Estimated by a model fitted to DFT

| formula | space group | system | functional | remark | result |
|---|---|---|---|---|---|
| HfZrO4 | Pc | nearest-neighbor pair of a La_Zr substitution and Cu substituting for Zr, an ordered alloy | estimated HSE06 | shallow levels aren't counted | +1/0 level relative to the VBM 0.58 eV |
| wurtzite ZnO | - | Mg in place of one Zn atom paired with substitutional N on the O sublattice | ML-HSE06 | - | charge-neutral pair binding energy 0.01 eV |
| 2H-WS2 | P63/mmc | complex of N at an interstitial site and an interstitial Li atom at nearest-neighbour separation | estimated HSE06 | - | binding energy for all-neutral constituents 1.75 eV |
| m-ZrO2 | - | one O atom in an interstitial position directly beside an interstitial Be atom | ML-predicted HSE06 | - | Fermi-level-dependent binding energy at the host's own trapped hole's level -1.12 eV |
| beta-Si3N4 | P63/m | Mn interstitial as a nearest neighbour of C substituting for N | ML-estimated HSE06 | - | energy gain upon C_N(0) + Mn_i(+1) → C_N–Mn_i(+1) 2.05 eV |
| zinc-blende CdTe | - | interstitial C and the As_Te substitutional defect on neighbouring sites | ML-predicted HSE06 | shallow levels aren't counted | +1/-1 charge-state transition energy above the VBM 0.99 eV |
| zinc-blende SiGe | F-43m | vanadium (V, which isn't a vacancy) on Ge's site next to vanadium (V, which isn't a vacancy) on Si's site, an ordered alloy | ML-HSE06 | - | binding energy (positive if they attract) (Fermi level at the conduction band's bottom) 0.05 eV |
| 4H-SiC | P63mc | Pt_C-O_i complex | ML-estimated HSE06 | - | binding energy for all-neutral constituents 1.5 eV |
| Y3Al5O12 | - | Cl_O–V_O complex [+3], garnet | surrogate HSE06 | - | activation energy for migration 1.91 eV |
| crystalline InGaZnO4, with Ga and Zn ordered in rows | - | mobile interstitial Ti with charge +3 | ML-estimated r2SCAN | - | long-range migration barrier 1.37 eV |
| sinoite (Si2N2O) | - | S atom occupying an O site paired with a missing N atom | ML-HSE06 | - | binding energy of the pair in charge state -1 0.97 eV |
| germanium | - | substitutional B on the Ge site adjacent to a single Ni interstitial | surrogate HSE06 | - | complex binding energy with E_F at the valence band's top 0.3 eV |